Estimates from a network trained on simulations:

F-43m InAs(110) on Pmn21 AgCu2PS4(110); ML-r²SCAN+rVV10; interface dipole -0.04 eV
NbZn6RuO12 (P21/c); ML-r2SCAN meta-GGA; spacing between the uppermost valence band and the next one of like spin 0.011 eV
La2AuSi3 (Imm2); ML-r2SCAN meta-GGA; atomic volume 22.6 Å³ per atom
Y$_4$PdTeSe$_2$ (#10); ML-r²SCAN+rVV10; lowest plasma frequency ω$_p$ 2.44 eV
La$_6$Ni$_{24}$Pd$_2$Pt (#128); ML-r2SCAN meta-GGA; CIELAB lightness L* 80.4
Ba$_4$Sr$_3$CaSb$_{16}$ (#160); ML-r2SCAN meta-GGA; electrical resistivity times electron mean free path (ρ·λ) for transport along the best axis 45.0 ×10⁻¹⁶ Ω m²
BaPt$_4$Sn$_4$ (#87); ML-r2SCAN meta-GGA; Im ε$_{inter}$ at ħω = 0.5 eV 22.7
CaZn$_3$Pd$_8$ (#160); ML-r2SCAN meta-GGA; energy of the lowest plasmon mode 9.1 eV
Gd$_5$Sc$_6$RuO$_{18}$ (#2); ML-r2SCAN meta-GGA; estimated volume deformation potential of the minimum direct band gap 0.87 eV
InCa$_2$Br$_6$ (#162); ML-r²SCAN+U+rVV10; Im ε$_{inter}$ at ħω = 3 eV 0.434
Li$_2$TlInS$_4$ (#82), at 300 K; ML-r²SCAN+rVV10; lattice thermal conductivity κ$_l$ in the c direction 5.3 W/m·K
Sc$_5$Zn$_4$Er (#123); ML-r2SCAN meta-GGA; energy of the lowest plasmon mode 13.2 eV